However they are worded, all statements below give machine-learned estimates of the named method's results, not calculations or measurements. Some random noise has been added.

ML-predicted HSE | Si on Se's site next to interstitial O in 2H-WSe2 (P63/mmc) | binding energy (positive if they attract) (between neutral defects) | 1.68 eV
The defect-defect binding energy that ML-predicted HSE assigns to an added titanium atom on top of the layer in the first coordination shell of arsenic substituting for Se in monolayer WSe<sub>2</sub> (remark: all defects neutral) is 2.14 eV.
For La<sub>2</sub>SiO<sub>5</sub>(100) (X1 oxyorthosilicate type) coated with Pb(111), with 12.4 atoms of carbon per square nanometre at the boundary (remark: this method failed a lab check: a work of adhesion's change between two substrates), we find the ML-predicted r2SCAN+rVV10 work of separation after relaxation to be about 0.4 J m⁻².
For reference, the ML-predicted r²SCAN segregation energy (minimum dopant energy over interface sites minus its energy within the semiconductor) for a single manganese interstitial at the interface between AuSn and Si(110) (remark: an idealized interface) is -1.4 eV.
The ML-predicted r2SCAN+rVV10 prediction for the relaxed film-substrate work of separation of ZrO<sub>2</sub>(001) (baddeleyite structure) covered first with oxygen at an areal density of 9.3 nm^-2 and then with Bi(0001) (remark: this method failed a lab check: a work of adhesion's change between two substrates) is about 0.3 J m⁻².
Here the vacancy-dopant cluster binding energy (amount by which the neutral cluster lies below all its isolated neutral parts) for the vacancy-dopant cluster BGa3V in Si-I is given by ML-predicted HSE as 4.40 eV.
At the ML-predicted r²SCAN level, the interfacial segregation energy (energy at the preferred interface site, taking the semiconductor interior as zero) for a substitutional indium atom located at the Ge(001)/CuZn boundary (remark: an idealized interface) is about -0.9 eV.
The interfacial work of separation for Pt(001) bonded to Re-ended ReB<sub>2</sub>(0001) (rhenium diboride type) with 8.0e14 fluorine atoms per square centimetre in between (remark: this method has passed no lab check, and failed one on pairs that react), according to ML-predicted r2SCAN+rVV10, is about 1.7 J m⁻².
